{"formula": "Nb3Be on amorphous HfSiO4 with 4.5 O/nm² between them", "xc": "ML-r²SCAN", "remark": "a learned potential made the glass; this method failed a lab check", "effective workfunction Φ_eff [eV]": 4.25}
{"formula": "Tc3Y/a-SiO2 gate stack", "xc": "ML-r²SCAN", "remark": "a learned potential made the glass; this method failed a lab check", "effective workfunction Φ_eff [eV]": 3.39}